All results below come from a machine-learned surrogate that estimates what the named method would give; none is a calculation or measurement. Some random noise has been added.

This section concerns a Zr–Pd defect pair (Zr_Hf–Pd_i) in ferroelectric orthorhombic HfO2, whose binding energy (neutral defects, positive means attraction) in surrogate hybrid DFT (HSE06) is about 0.85 eV.
The segregation energy per atom (most stable interface position minus a position inside the semiconductor) that surrogate DFT (r2SCAN) assigns to a substitutional C atom placed at the Ir2Si (Co2Si type)-on-Ge (111) interface (remark: an idealized interface) is about -0.3 eV.
For reference, the surrogate DFT (r2SCAN) dopant segregation energy (positive if the dopant prefers the semiconductor interior to every interface site) for the Mo3Ge/Si (110) interface with one F atom in an interstitial position (remark: an idealized interface) is -1.7 eV.
Note that the surrogate DFT (r2SCAN) relaxed interfacial work of separation for Ag (111) deposited over H at a coverage of 1 ML on OsO2 (101) (rutile structure) (remark: not checked against measurements) is 0.4 J/m².
As for the Pd (001)/Y2O3 (110) (bixbyite structure) stack with Mn at 3.8 atoms per nm² between the layers (remark: this method failed a lab check: a work of adhesion's change between two substrates), the interfacial work of separation with surrogate r2SCAN+rVV10 comes out at about 1.8 J/m².
Note that the surrogate DFT (r2SCAN) segregation energy (best interface site versus semiconductor bulk, negative values favour pile-up) for the CaBi2 (relaxed from COD 7226121)/SiGe (001) interface with the O interstitial (remark: an idealized interface) is -2.19 eV.
For the binding energy Eb for neutral defects (positive = bound) of Ga on Si's site next to Mg on Si's site in zinc-blende SiGe (F-43m, an ordered alloy), surrogate hybrid DFT (HSE06) yields 0.24 eV.
[surrogate hybrid DFT (HSE06)] The E_bind for neutral defects (> 0 is attractive) for interstitial S next to interstitial Zr in diamond-cubic Ge (Fd-3m) is 0.9 eV.
For reference, the surrogate hybrid DFT (HSE06) total vacancy-dopant binding energy for the vacancy-centred Sn3BeV cluster in diamond cubic Si (No. 227) (remark: all defects neutral) is 4.38 eV.
For the association energy (neutral defects, positive if bound) of the S–W complex (S(P)–W(In)) in indium(III) phosphide (InP), surrogate hybrid DFT (HSE06) yields -0.3 eV.
The predicted binding energy of the complex for neutral pair from neutral constituents (isolated defects minus complex) for a nearest-neighbor N_i–Fe_i pair in zinc blende Si0.5Ge0.5 (an ordered alloy), using surrogate hybrid DFT (HSE06), is 1.8 eV.
The surrogate hybrid DFT (HSE06) number for the binding energy for neutral pair from neutral constituents (isolated defects minus complex) of a B interstitial defect adjacent to substitutional Hf on the Si site in zinc-blende GeSi (ordered alloy) is about 0.9 eV.
For a pair made of an oxygen self-interstitial and cadmium incorporated on the lanthanum sublattice in hexagonal lanthanum(III) oxide (P-3m1, trigonal), we find the surrogate hybrid DFT (HSE06) complex binding energy (energy released on pairing) for neutral pair from neutral constituents to be about -0.1 eV.
We consider the Cr–S complex (CrGe–SO) in tetragonal GeO2, for which the surrogate hybrid DFT (HSE06) E_bind (positive means attraction) for neutral pair from neutral constituents is 1.0 eV.
For the binding energy for neutral defects (positive means attraction) of a silicon vacancy next to a tantalum dopant on a silicon site in zinc blende Si<sub>0.5</sub>Ge<sub>0.5</sub> (long-range-ordered alloy), surrogate hybrid DFT (HSE06) yields 2.9 eV.
The surrogate DFT (r2SCAN) number for the separation energy per unit area (after relaxation, impurity kept on the side that minimizes the energy) of TiC (110) (rock salt structure) covered first with an amount of F equivalent to 0.60 ML and then with Co (0001) (remark: not checked against measurements) is 1.7 J/m².
